Values estimated by a neural network for materials that may not exist (not simulated directly)

Mg4Be3CdS8 (space group Cmmm), Y on Mg's site
functional: ML-r2SCAN+rVV10 with HSE06 band edges
remark: further charges may be stable
(1+/0) charge transition level above the VBM: 3.1 eV

BeCl2 (space group Ibam), Ga-for-Be substitution (GaBe)
functional: ML-HSE06
remark: further charges may be stable
(1+/0) charge transition level above the VBM: 3.8 eV

Al2Ca3P4 (space group C2/c), Si-for-Al substitution (SiAl)
functional: ML-DD-RSH-CAM
remark: further charges may be stable
(1+/0) charge transition level above the VBM: 1.9 eV

AsIn2P (space group P-4m2), P antisite on the In site (PIn)
functional: ML-DD-RSH-CAM
remark: further charges may be stable
(1+/0) charge transition level above the VBM: 0.9 eV

AlBaF2LaO3 (space group P-62c), Ni-for-Ba substitution (NiBa)
functional: ML-HSE06
remark: further charges may be stable
(1+/0) charge transition level above the VBM: 0.7 eV

Sn3Ge2Mo6O26 (space group Amm2), F on O's site
functional: ML-HSE06
remark: further charges may be stable
(1+/0) charge transition level above the VBM: 1.8 eV

K3Sb4Y3 (space group I-43d), Zr-for-Y substitution (ZrY)
functional: ML-r2SCAN with HSE06 band edges
remark: further charges may be stable
(1+/0) charge transition level above the VBM: 0.9 eV

O4TaY (space group C2/c), F-for-O substitution (FO)
functional: ML-r2SCAN with HSE06 band edges
remark: further charges may be stable
(1+/0) charge transition level above the VBM: 4.5 eV

CdMg2Se2Te (space group Cmc21), Cd antisite on the Mg site (CdMg)
functional: ML-DD-RSH-CAM
remark: further charges may be stable
(1+/0) charge transition level above the VBM: 0.2 eV

SmH18C15N2O15 (space group P-1), Sm vacancy
functional: ML-HSE06
remark: further charges may be stable; 4f levels left out
(1+/0) charge transition level above the VBM: 1.1 eV

CaGd4N4O (space group I4/m), Ca self-interstitial (Ca(i))
functional: ML-HSE06
remark: further charges may be stable
(1+/0) charge transition level above the VBM: 1.3 eV

InMg6NaS8 (space group Fm-3m), In monovacancy (VIn)
functional: ML-r2SCAN+rVV10 with HSE06 band edges
remark: further charges may be stable
(1+/0) charge transition level above the VBM: 1.0 eV

AlCuO2 (space group R-3m), Cr-for-Cu substitution (CrCu)
functional: ML-r2SCAN with HSE06 band edges
remark: further charges may be stable
(1+/0) charge transition level above the VBM: 1.4 eV

Mg4O9Sb2 (space group P-3c1), Fe-for-Mg substitution (FeMg)
functional: ML-r2SCAN with HSE06 band edges
remark: further charges may be stable
(1+/0) charge transition level above the VBM: 3.3 eV

Ca2HgO3 (space group R-3m), Ca self-interstitial (Ca(i))
functional: ML-HSE06
remark: further charges may be stable
(1+/0) charge transition level above the VBM: 2.7 eV

AlInLi2S4 (space group I-4), In monovacancy (VIn)
functional: ML-HSE06
remark: further charges may be stable
(1+/0) charge transition level above the VBM: 1.5 eV